{"compound": "Ba3CaSb2Te", "space_group": "I-42d", "method": "ML-r²SCAN+rVV10", "volume per atom [Å^3/atom]": 39.8}